Surrogate-model predictions

rock-salt ErAs(100) on top of orthorhombic LaOS(201) by surrogate r²SCAN+rVV10 (remark: this method failed a lab check: work of separation) -> work of separation 1.1 J m-2
rhombohedral Y2C(0001) on top of bcc Cs(110) by surrogate r²SCAN+rVV10 -> work of separation 0.5 J m-2
Ni2Si(100) covered by Cu3Au(111) by surrogate r²SCAN+rVV10 (remark: this method has passed no lab check, and failed one on pairs that react) -> work of separation 3 J m-2
Pm-3m TiTc(100) on I4/mmm TiAl3(001) by surrogate r²SCAN+rVV10 -> work of separation 4.6 J m-2
cubic V3Si(100) on top of cubic Rb2S(110) by surrogate r²SCAN+rVV10 (remark: this method failed a lab check: work of separation) -> work of separation 1 J m-2
hexagonal YB2(10-11) on top of rhombohedral In6WO12(0001) by surrogate r²SCAN+rVV10 (remark: this method failed a lab check: work of separation) -> work of separation 2.5 J m-2
Pb(111) on TiO2(001) (anatase structure) by surrogate r²SCAN+rVV10 (remark: this method failed a lab check: a work of adhesion's change between two substrates) -> work of separation 0.5 J m-2
hexagonal Ru(10-11) on top of orthorhombic Y3TaO7(110) by surrogate r²SCAN+rVV10 (remark: this method failed a lab check: work of separation) -> work of separation 2 J m-2
orthorhombic LaScO3(001) on top of cubic NaCl(110) by surrogate r²SCAN+rVV10 -> work of separation 0.9 J m-2
orthorhombic CoGe2(110) on top of cubic KZnF3(110) by surrogate r²SCAN+rVV10 (remark: this method failed a lab check: work of separation) -> work of separation 0.6 J m-2
trigonal Cs2PtC2(10-10) on top of cubic ZnGa2O4(111) by surrogate r²SCAN+rVV10 -> work of separation 1.7 J m-2
I4/mmm WSi2(110) on Pmmn Cu3Al(100) by surrogate r²SCAN+rVV10 -> work of separation 3.6 J m-2
hexagonal InN(11-20) on top of half-Heusler TaRuSb(110) by surrogate r²SCAN+rVV10 -> work of separation 2.4 J m-2
rock-salt KI(110) on top of tetragonal AlInP2(100) [zincblende (110)] by surrogate r²SCAN+rVV10 -> work of separation 0.3 J m-2
orthorhombic ScGe(010) on top of orthorhombic FeAl6(001) by surrogate r²SCAN+rVV10 -> work of separation 1.9 J m-2
Sn-terminated CaSnO3(010) covered by K(110) by surrogate r²SCAN+rVV10 (remark: this method failed a lab check: a work of adhesion's change between two substrates) -> work of separation 1.3 J m-2